Output of a DFT surrogate.

AlB2KLi2S6 (space group #176) / ML-HSE06 hybrid DFT / clamped-ion dielectric permittivity ε(∞): 3.7
Cu3Au(111) on Al2O3(01−12) (corundum structure) / ML-r2SCAN+rVV10 with HSE06 band edges / n-type barrier height: 4.2 eV
rhombohedral KPrTe2(10-11) with a cubic NbRuSb(110) overlayer / ML-r2SCAN+rVV10 with HSE06 band edges (remark: 4f levels left out) / hole barrier from NbRuSb into KPrTe2: 0.8 eV
ruthenium (Ru) (space group #194), dilute-limit Co incorporation / ML-r2SCAN meta-GGA / heat of solution ΔH_sol from the pure element: 0.6 eV